ML estimates.

(031) Ca₂Y₃Bi₄Hf₃O₈ surface (space group Amm2)
functional: ML-RPBE
E_ads(O) from RPBE: -1.21 eV

amorphous MgSnWOx (Mg:Sn:W = 51:26:23)
functional: ML-r2SCAN+rVV10
remark: a learned potential made the glass
ρ: 5.49 g/cm³

aluminum (Al) (space group Fd-3m), (311) surface plane
functional: ML-DFT-r2SCAN
surface energy σ: 1.05 J/m2

amorphous Al-Mg-O-N (cation ratio Al:Mg = 68:32, N/(N+O) = 0.25)
functional: ML-r2SCAN+rVV10
remark: a learned potential made the glass
ρ: 2.99 g/cm³